Estimated by a model fitted to DFT

[estimated r2SCAN+rVV10] C2/m Nb6C5(11-1) on Im-3m Mo(110): work of separation = 4.12 J/m²
[estimated r2SCAN+rVV10] P6/mmm SrAg5(0001) on P-3m1 PtSe2(0001): work of separation = 1.09 J/m²
[estimated r2SCAN+rVV10] cubic InAs(100) covered by hexagonal Na₃As(0001): work of separation = 1 J/m²
[estimated r2SCAN+rVV10] CuZn(110) on Ti-ended CaTiO3(010) (orthorhombic perovskite structure) (remark: this method failed a lab check: a work of adhesion's change between two substrates): work of separation = 0.91 J/m²